# Surrogate-model predictions for known or invented materials (not simulated directly)

Calculations on amorphous Bi2O3-doped Al2O3 (22 mol% Bi2O3) with ML-r2SCAN+rVV10 (remark: a learned potential made the glass) yield a Young's modulus of 115 GPa.
Calculations on amorphous Si68C32 at 2.564 g/cm³ with ML-r2SCAN+rVV10 (remark: a learned potential made the glass) yield a Young's modulus of 180 GPa.
Calculations on Mg48Hf30Bi22 amorphous alloy with ML-r2SCAN (remark: a learned potential made the glass; the modulus is about 15% above a fully relaxed glass's) yield a Young's modulus of 57 GPa.
Calculations on Co66B26P8 amorphous alloy with ML-r2SCAN (remark: a learned potential made the glass; the modulus is about 15% above a fully relaxed glass's) yield a Young's modulus of 197 GPa.
With ML-r2SCAN+rVV10, we obtain for a-Cr54H46 (density 1.679 g/cm³) (remark: a learned potential made the glass) a Young's modulus of 99 GPa.
Calculations on a-Te64Sb24Ge12 with ML-r2SCAN+rVV10 (remark: a learned potential made the glass) yield a Young's modulus of 21.4 GPa.
Calculations on amorphous Sb36As26Te38 with ML-r2SCAN+rVV10 (remark: a learned potential made the glass) yield a Young's modulus of 24.3 GPa.
With ML-r2SCAN+rVV10, we obtain for a-La0.78Zr0.22O1.38N0.15 (remark: a learned potential made the glass) a Young's modulus of 85 GPa.